Source of all values: a machine-learned model estimating the named method's output, not calculations or measurements. Some random noise has been added.

Entry for the dopant-decorated vacancy SbIn3V in Si (Fd-3m): estimated HSE06 total association energy (energy released when the vacancy and all dopants come together, all species neutral) = about 6.6 eV.
Estimated r2SCAN bulk-to-interface transfer energy (dopant energy at the best interface site minus that in the semiconductor) for a single As atom replacing Si at the interface that Si(001) forms with Sn (white tin) (remark: an idealized interface): -0.85 eV.
[estimated HSE06] The pair binding strength (energy by which the neutral pair lies below its separate neutral constituents) for the first-neighbour pair formed by the N-on-O substitution and the Br_O substitutional defect in rutile SnO2 is 2.53 eV.
With estimated HSE06, the association energy (energy released on pairing, with all species neutral) for the Cl interstitial with Si at a site normally held by Ge as its nearest neighbour in Ge is 0.2 eV.
Density functional theory with estimated r2SCAN puts the dopant segregation energy for Bi at a site normally held by Si at the ScNi2Ga (relaxed from COD 1523490)/Si(111) interface (remark: an idealized interface) at -1.2 eV.
With estimated HSE06, the pair binding energy (energy of the isolated neutral defects minus that of the neutral pair) for a vacancy on the Ga sublattice and F at a site normally held by P in adjacent positions in the zinc-blende GaP lattice is 3.59 eV.
With the estimated r2SCAN+rVV10 functional, the work of adhesion (energy per area to part the interface into relaxed surfaces, leaving the impurity where the energy is lower) for the interface between CuPd(110) and rutile-type RuO2(100) containing H impurities at 1.3e15 cm⁻² (remark: this method has passed no lab check, and failed one on pairs that react) works out to 1.25 J/m2.
The relaxed separation work that estimated r2SCAN assigns to Hf(0001) in contact with baddeleyite-type HfO2(111) across an interface containing a sheet density of 6.8e14 O atoms per cm² (remark: not checked against measurements) is 1.1 J/m².
Property: separation energy per unit area (after relaxation, impurity kept on the side that minimizes the energy); system: anti-CdI2-type Nb2C(01-11) coated with Cu(111), with 9.9e14 atoms/cm² of O at the boundary (remark: this method has passed no lab check, and failed one on pairs that react); estimated r2SCAN+rVV10 value: 0.8 J/m2.
Q: What is the estimated r2SCAN interface segregation energy (referenced to the dopant inside the semiconductor, negative if the best interface site attracts it) for interstitial W at an interface site in the Ni3Ge (Cu3Au type)/Ge(110) stack (remark: an idealized interface)? A: about -3.02 eV.
Based on estimated HSE06, the association energy (energy released on pairing, with all species neutral) for interstitial Zr as a nearest neighbour of a single Au interstitial in InGaZnO4 is estimated at about 1.6 eV.
Estimated HSE06 puts the binding energy for SnO with a single As atom replacing Sn sitting right next to Ti substituting for Sn (remark: all defects neutral) at about 0.11 eV.
For the In/Si(110) heterointerface hosting one Ge atom in place of a host Si atom (remark: an idealized interface), the estimated r2SCAN segregation energy (minimum dopant energy over interface sites minus its energy within the semiconductor) is 0.07 eV.
Here the neutral-pair binding energy (positive when the pair is more stable than its separate neutral parts) for the nearest-neighbour pair of N on the C sublattice and an interstitial Nb atom in diamond is given by estimated HSE06 as 5.3 eV.
The estimated r2SCAN value of the work of separation (relaxed separated slabs minus the joined interface, per unit area, with the impurity on its preferred side) for Sn(100) on MoN(0001) (δ-MoN structure) with 3.5 atoms/nm² of B where the two meet (remark: not checked against measurements) is 1.0 J/m2.
The entry for an interface between amorphous Al2Si2O7 and Ge(001) containing the Ru interstitial (remark: an idealized interface; a learned potential made the glass) records the estimated r2SCAN interfacial segregation energy as about -0.59 eV.
The estimated HSE06 prediction for the neutral complex binding energy of one S atom in place of a host P atom and a single Cr atom replacing Ga in adjacent positions in the GaP lattice is 0.43 eV.
Note that the estimated r2SCAN relaxed adhesion energy (work per area to split the interface, minimized over which surface keeps the impurity) for CoSi(001) (FeSi structure) covered first with Ti at 1.50 monolayer coverage and then with Ga(010) (remark: not checked against measurements) is 3.7 J/m².
